Rough figures, taken from calculations and perturbed at random

monoclinic hafnium dioxide (No. 14), N–H complex (N_O–Hᵢ)
functional: approximate hybrid DFT (HSE06)
(0/−2) level relative to the valence band maximum: 4.77 eV

h-BN (P63/mmc), vacancy of B next to interstitial H
functional: approximate hybrid DFT (HSE06)
(0/−1) level relative to the valence band maximum: 1.81 eV

HfZrO4 (Pc), La on Hf's site next to W on Hf's site, an ordered alloy
functional: approximate hybrid DFT (HSE06)
(+1/0) level relative to the valence band maximum: 3.2 eV